1. TiBaNa2Se4 (I-42m, No. 121): ML-r2SCAN+rVV10 CBM effective mass 1.67 mₑ
2. BaMgVMo2F14 (P-31m): ML-r2SCAN+U+rVV10 (remark: without LO-TO splitting) top zone-centre optical mode 618 cm-1
3. Ta3MgI6 (P6_322, No. 182): ML-hybrid DFT (HSE06) estimated band gap 0.93 eV
4. In0.3125Ga0.6875As0.75Sb0.25/In0.8125Ga0.1875As0.125P0.875 heterojunction, (001) orientation, at the in-plane lattice constant of InP: ML-HSE06 + SOC (remark: this method failed a lab check) VBO (In0.3125Ga0.6875As0.75Sb0.25 relative to In0.8125Ga0.1875As0.125P0.875) 0.60 eV
5. Tl2H2S (C2/m, No. 12): ML-DFT (r2SCAN) static dielectric constant 22.0
6. Au, Ca at infinite dilution: ML-DFT (r2SCAN) dissolution energy from the elemental solute -2.10 eV
7. GaSb0.4375As0.5625/Al0.75In0.25P heterojunction, (110) orientation, at the in-plane lattice constant of In0.3125Ga0.6875As: ML-HSE06 + SOC (remark: this method failed a lab check) VBO (GaAs0.5625Sb0.4375 relative to In0.25Al0.75P) 1.16 eV
8. SnCuKTe2 (Pnma, No. 62): ML-DFT (r2SCAN) elastic shear modulus 13.9 GPa
9. Ti (P6_3/mmc, No. 194), Co at infinite dilution: ML-DFT (r2SCAN) dissolution energy from the elemental solute 0.61 eV
10. fcc Pt(111)/c-BN(110) contact: ML-r2SCAN+rVV10 with HSE06 band edges (remark: this method failed a lab check) φBn 3.24 eV
11. LiGa2AlTe3 (P2/c), (011) surface, from the bulk band edges: ML-r2SCAN+rVV10 IP 4.46 eV
12. IrB (R-3m): ML-r2SCAN+D4 bulk modulus B 269 GPa
13. K2Sn3O2Br (R-3m): ML-r2SCAN+rVV10 bulk modulus B 27.7 GPa
14. SnZnBe2Se4 (I-42m, No. 121), zinc-on-beryllium antisite defect (Zn(Be)): ML-r2SCAN with HSE06 band edges (remark: further charges may be stable) (+/0) defect level above the top of the valence band 0.01 eV
15. MgRh on top of Si(001), with segregated Te: ML-r2SCAN with HSE06 band edges (remark: this method failed a lab check) φBn 0.45 eV
16. crystalline W3ScN4 on a-ZrO2, with 2 O/nm² at the interface: ML-DFT (r2SCAN) (remark: a learned potential made the glass; this method failed a lab check) effective gate work function φm,eff 3.90 eV
17. ordered CdTe0.75S0.25 (Pmn2_1, No. 31), interstitial lithium (Li(i)): an ML model of the study of a defect (r2SCAN, against HSE06's band edges) (remark: further charges may be stable) ΔEf of the defect at midgap under optimal growth conditions for its formation 0.01 eV
18. InAs0.0625P0.9375/InAs0.375P0.625 on InP(001): ML-HSE06 + SOC (remark: this method failed a lab check) VBO (InAs0.0625P0.9375 relative to InAs0.375P0.625) -0.20 eV
19. RuAl(110)/YVO4(100) interface: ML-r2SCAN+rVV10 with HSE06 band edges φBn 0.41 eV
20. In2CuAsSe2 (I-4m2, No. 119): ML-r2SCAN+rVV10 direction-averaged phonon thermal conductivity of the isotopically pure crystal at room temperature from the Boltzmann transport equation with r2SCAN 7.2 W m⁻¹ K⁻¹
21. amorphous Ta45Si37Y18 oxynitride with 40% N: an ML model of a learned potential dens. 5.89 g/cc
22. S impurity in Ti at T = 700 K: ML-DFT (r2SCAN) GB segregation free energy -0.48 eV
23. Rh3Ru6Cu4ZnTa3 (R-3m, No. 166): ML-DFT (r2SCAN) estimated band gap 0.00 eV
24. amorphous Sr94Si6 oxynitride with 50% N: ML-DFT (r2SCAN) (remark: a learned potential made the glass) zero-frequency dielectric constant 15.8
25. Au2Ga on top of H-terminated diamond(111): ML-r2SCAN with HSE06 band edges (remark: this method failed a lab check) φBn 4.84 eV
26. Sc2BeNi3Ge9Ir6 (C2): ML-r2SCAN, quasi-harmonic to first order average linear CTE at room temperature (r2SCAN) 9.1 ×10⁻⁶ K⁻¹
27. Mg2HoTaO6 (P21/c): ML-hybrid DFT (HSE06) electronic part of the relative permittivity (εel) 3.79
28. Sr3Mg3Si2SO13 (I-42m): ML-DFT (r2SCAN) bulk modulus B 104 GPa
29. NiMgSbO4 (C2/c, No. 15): ML-r2SCAN+U and HSE06 static dielectric constant 10.3
30. Cu3Nb (Pmmn, No. 59): ML-DFT (r2SCAN) plasma energy ħω_p 3.35 eV
31. monolayer MoTe2 on NbN(100): ML-r2SCAN+rVV10 work of adhesion W_adh for rigid separation 1.15 J/m^2
32. WScAcO6 (P-31c, No. 163), (0001) facet, from the bulk band edges: ML-DFT (r2SCAN) IP 4.74 eV